Machine-learning estimates, not calculations

## LiPd(0001) [P-6m2] on top of Sn(110) [I41/amd]
ML-predicted r2SCAN+rVV10 results
work of separation: 2.2 J/m²

## VRh3(110) [Pm-3m] on top of Y2C(0001) [R-3m]
ML-predicted r2SCAN+rVV10 results
work of separation: 3.7 J/m²

## YB4(100) [P4/mbm] on top of Ni3N(11-21) [P6322]
ML-predicted r2SCAN+rVV10 results
work of separation: 2.9 J/m²

## WC(10-11) [P-6m2] on top of RbSmS2(0001) [R-3m]
ML-predicted r2SCAN+rVV10 results
remark: this method failed a lab check: work of separation
work of separation: 0.3 J/m²

## P-3m1 SiTe2(01-11) on F-43m NiMnSb(111)
ML-predicted r2SCAN+rVV10 results
work of separation: 1.9 J/m²

## Ti2O(01-11) [P-3m1] on top of KN3(112) [I4/mcm]
ML-predicted r2SCAN+rVV10 results
remark: this method failed a lab check: work of separation
work of separation: 0.8 J/m²

## SrSn2As2(0001) [R-3m] on top of MgS(100) [Fm-3m]
ML-predicted r2SCAN+rVV10 results
remark: this method failed a lab check: work of separation
work of separation: 0.4 J/m²

## P21/c NdS2(010) on Fd-3m ZnAl2O4(100)
ML-predicted r2SCAN+rVV10 results
work of separation: 1.8 J/m²

## V(110) [Im-3m] on top of HoTl(100) [Pm-3m]
ML-predicted r2SCAN+rVV10 results
work of separation: 3.3 J/m²

## Zr(10-10) [P63/mmc] on top of K2PdCl4(111) [P4/mmm]
ML-predicted r2SCAN+rVV10 results
remark: this method failed a lab check: work of separation
work of separation: 2.3 J/m²

## Bi4O7(010) [P-1] on top of Mg2Ge(111) [Fm-3m]
ML-predicted r2SCAN+rVV10 results
work of separation: 1 J/m²

## Ba2Nb5O9(001) [P4/mmm] on top of YB6(111) [Pm-3m]
ML-predicted r2SCAN+rVV10 results
work of separation: 1 J/m²

## Fdd2 Y3Ge5(001) on R-3m SmSI(0001)
ML-predicted r2SCAN+rVV10 results
remark: this method failed a lab check: work of separation
work of separation: 0.3 J/m²

## Pm-3m YbHg(110) on Fm-3m HoAs(100)
ML-predicted r2SCAN+rVV10 results
work of separation: 1.5 J/m²

## HfIr3(100) [Pm-3m] on top of LaPt2(100) [Fd-3m]
ML-predicted r2SCAN+rVV10 results
work of separation: 4.2 J/m²

## CoSi(001) covered by Re(0001)
ML-predicted r2SCAN+rVV10 results
remark: this method has passed no lab check, and failed one on pairs that react
work of separation: 4.3 J/m²

## Mo-terminated MoB2(0001) covered by Zn(0001)
ML-predicted r2SCAN+rVV10 results
remark: this method has passed no lab check, and failed one on pairs that react
work of separation: 3.3 J/m²

## NbN(10-11) [P-6m2] on top of NiSb(10-10) [P63/mmc]
ML-predicted r2SCAN+rVV10 results
work of separation: 2.5 J/m²

## MnAl(001) [P4/mmm] on top of CaSnO3(001) [Pnma]
ML-predicted r2SCAN+rVV10 results
remark: this method failed a lab check: work of separation
work of separation: 2.5 J/m²

## HfB12(111) [Fm-3m] on top of SrO(100) [Fm-3m]
ML-predicted r2SCAN+rVV10 results
remark: this method failed a lab check: work of separation
work of separation: 1.3 J/m²

## P213 RhSi(110) on Fm-3m Mg2Sn(110)
ML-predicted r2SCAN+rVV10 results
remark: this method failed a lab check: work of separation
work of separation: 1.9 J/m²

## InS(010) [Pnnm] on top of TlBiS2(10-14) [R-3m]
ML-predicted r2SCAN+rVV10 results
work of separation: 1.1 J/m²

## ScN(100) [Fm-3m] on top of CaHBr(001) [P4/nmm]
ML-predicted r2SCAN+rVV10 results
work of separation: 0.3 J/m²

## CaHCl(001) [P4/nmm] on top of La3TaO7(001) [Cmcm]
ML-predicted r2SCAN+rVV10 results
work of separation: 0.4 J/m²